Neural-network predictions (not calculations):

R-3m KDyS2(10-14) on F-43m CdTe(110) | ML-r2SCAN+rVV10 with HSE06 band edges (remark: 4f levels left out) | valence-band offset (KDyS₂ minus CdTe) -0.9 eV
LaNi2In3 (P6/mmm), (10-12) surface | ML-DFT (r2SCAN) | vacuum work function 3.9 eV
La₃IrSn₃ (C2/m, no. 12), neutral iridium monovacancy, in the iridium-rich limit | ML-DFT (r2SCAN) | defect formation energy 1.5 eV
bilayer NbOsS4 | ML-r2SCAN+rVV10 (remark: this method failed a lab check) | work of adhesion 0.37 J/m2
Ca2La3Np6Fe2O23 (P21212) | ML-r2SCAN+U | ΔE_f -3.3 eV per atom
Gd₂Co(312) surface (I4/mcm, no. 140) | ML-DFT (r2SCAN) | vacuum work function 2.9 eV
CsRbSiTe₂S (C2/m, no. 12) | ML-r2SCAN+rVV10 | hole effective mass 1.7 mₑ
AgMg(110)/Sr-terminated SrHfO₃(010) interface | ML-r2SCAN+rVV10 (remark: this method failed a lab check) | interfacial work of separation 0.8 J/m2
BaTiO3/SrHf0.25Ti0.75O3 on SrZr0.25Hf0.75O3(001) | an ML model of a dielectric-dependent hybrid with spin–orbit coupling (remark: this method failed a lab check) | valence-band offset (BaTiO₃ minus SrHf₀.₂₅Ti₀.₇₅O₃) 0.2 eV
amorphous Si:H (81 at.% Si and 19 at.% H, mass density 2.238 g cm⁻³) | ML-r2SCAN+rVV10 (remark: a learned potential made the glass) | ΔE_f 0.2 eV per atom
Mg₄P₆ON₁₂ (I4̄3m, no. 217) | ML-DFT (r2SCAN) | CBM effective mass 0.6 mₑ
C₁₆H₁₁F₃O (P1̄, no. 2) | ML-r2SCAN+rVV10 | shear modulus 5 GPa
Cd(BiF₄)₂ (C2/c, no. 15) | ML-r2SCAN+rVV10 | CBM effective mass 1.5 mₑ
BaAg₂GeS₄ (C2/c, no. 15) | ML-DFT (r2SCAN) | direction-averaged phonon thermal conductivity of the isotopically pure crystal at room temperature from the Boltzmann transport equation with r2SCAN 0.5 W/m·K
HfTh₂ZrO₈(101̄0) surface (P321, no. 150) | ML-DFT (r2SCAN) | surface formation energy 1.3 J/m2
amorphous SiO2/HfO2 with an oxide layer of 75% Nb and 25% Ge | ML-DFT (r2SCAN) (remark: a learned potential made the glass; this method failed a lab check; the HfO2 is largely crystalline) | threshold-voltage change (ΔV_TH) -0.19 V
Ce₄TiSeS₃O₄ (C2/m, no. 12) | ML-DFT (r2SCAN) | ΔE_f -3.0 eV per atom
Ti₃Ge (Pm3̄m, no. 221), neutral germanium monovacancy, in the germanium-rich limit | ML-DFT (r2SCAN) | defect formation energy 4.0 eV
AlN(0001̄) with an YS overlayer | ML-r2SCAN with HSE06 band edges (remark: this method failed a lab check) | n-type barrier height 1.9 eV
a-SiO₂/a-HfO₂ (oxide layer: 75% Zr + 25% Ge) | ML-DFT (r2SCAN) (remark: a learned potential made the glass; this method failed a lab check; the HfO2 is largely crystalline) | threshold-voltage change (ΔV_TH) -0.09 V
InSbSe (Pm, no. 6), neutral selenium monovacancy, in the selenium-rich limit | ML-r2SCAN+rVV10 | defect formation energy 2.3 eV
amorphous Ti₂₄.₂Si₆.₆Sr₃.₈O₆₅.₄ | ML-r2SCAN+rVV10 (remark: a learned potential made the glass) | density (d) 3.7 g/cm^3
TlHI2 (P21/m) | ML-HSE06, on the structure from r2SCANh | optical dielectric constant ε_∞ calculated with HSE06 5.0
Ti7Ge3O20 (Cmmm), interstitial H | an ML model of the study of a defect (r2SCAN, against HSE06's band edges) (remark: further charges may be stable) | ΔE_f of the defect at midgap under optimal growth conditions for its formation -0.4 eV